At the ML-DFT (r2SCAN) level, CaRhVO₆ (P3̄1c) shows a width of the magnon spectrum of 169 meV.